Machine-learning estimates for known or invented materials:

According to ML-r2SCAN with HSE06 band edges, ScPd on AlGaN2(0001) (remark: this method failed a lab check) has an electron barrier of 1.54 eV. According to ML-r2SCAN with HSE06 band edges, PtBi2 on In2AsP(001) (remark: this method failed a lab check) has an electron barrier of 0.10 eV. At the ML-r2SCAN with HSE06 band edges level, ScGe on GaAs(110) (remark: this method failed a lab check) shows an electron barrier of 0.47 eV. At the ML-r2SCAN with HSE06 band edges level, NbGa3 on GaN(000-1) (remark: this method failed a lab check) shows an electron barrier of 0.23 eV. At the ML-r2SCAN with HSE06 band edges level, Ti3SiC2 on Si(110) (remark: this method failed a lab check) shows an electron barrier of 0.42 eV. According to ML-r2SCAN with HSE06 band edges, the PdB2/Ge (110) contact (remark: this method failed a lab check) has an electron barrier of 0.58 eV. At the ML-r2SCAN with HSE06 band edges level, the ZrVSi/CdTe (110) contact (remark: this method failed a lab check) shows an electron barrier of -0.01 eV. According to ML-r2SCAN with HSE06 band edges, the MgLa/c-BN (001) contact (remark: this method failed a lab check) has an electron barrier of 3.43 eV. According to ML-r2SCAN with HSE06 band edges, the HfSn/H-terminated diamond (110) contact (remark: this method failed a lab check) has an electron barrier of 4.91 eV. According to ML-r2SCAN with HSE06 band edges, the Pd2Ga/c-BN (001) contact (remark: this method failed a lab check) has an electron barrier of 3.36 eV. According to ML-r2SCAN with HSE06 band edges, the Ti4P3/InGaAs2 (110) contact (remark: this method failed a lab check) has an electron barrier of -0.10 eV. At the ML-r2SCAN with HSE06 band edges level, the Zr3In/ZnSe (001) contact (remark: this method failed a lab check) shows an electron barrier of 0.82 eV. At the ML-r2SCAN with HSE06 band edges level, the Nb3Au2/InGaP2 (110) contact (remark: this method failed a lab check) shows an electron barrier of 0.87 eV. At the ML-r2SCAN with HSE06 band edges level, the RhSn2/InP (001) contact (remark: this method failed a lab check) shows an electron barrier of 0.40 eV. According to ML-r2SCAN with HSE06 band edges, the Zr2Si/GaSb (110) contact (remark: this method failed a lab check) has an electron barrier of 0.32 eV. According to ML-r2SCAN with HSE06 band edges, the ScPd3/diamond (111) contact (remark: this method failed a lab check) has an electron barrier of 4.15 eV.